| formula | symmetry | case | method | remark | (0/-1) CTL above the VBM [eV] |
|---|---|---|---|---|---|
| YB$_3$O$_6$ | Ibam | Eu-for-Y substitution (Eu$_{\mathrm{Y}}$) | ML-DD-RSH-CAM | further charges may be stable | 4.41 |
| LiAgTe | F-43m | Te on Li's site | ML-r2SCAN with HSE06 band edges | further charges may be stable | 0.75 |
| SnNa$_2$Se$_2$S | P-1 | Sn vacancy (V$_{\mathrm{Sn}}$) | ML-DD-RSH-CAM | further charges may be stable | 2.42 |
| Mg2ZnS3 | Cmc21 | P on S's site | ML-DD-RSH-CAM | further charges may be stable | 2.31 |
| FeTe$_2$ | Pnnm | Sb-for-Te substitution (Sb$_{\mathrm{Te}}$) | ML-r2SCAN with HSE06 band edges | further charges may be stable | 0.08 |
| Ga$_7$Gd$_{24}$SbO$_{48}$ | Cm | N-for-O substitution (N$_{\mathrm{O}}$) | ML-r2SCAN with HSE06 band edges | further charges may be stable | 0.95 |
| SrS3 | Aea2 | As on S's site | ML-r2SCAN+rVV10 with HSE06 band edges | further charges may be stable | 0.91 |
| Ba$_2$P$_2$S$_6$ | P2$_1$/c | Br-for-S substitution (Br$_{\mathrm{S}}$) | ML-r2SCAN+rVV10 with HSE06 band edges | further charges may be stable | 2.27 |